1. YAgS2 (P2_12_12_1, orthorhombic), (001) face, from the bulk band edges: ML-r2SCAN E_vac − E_VBM 6.1 eV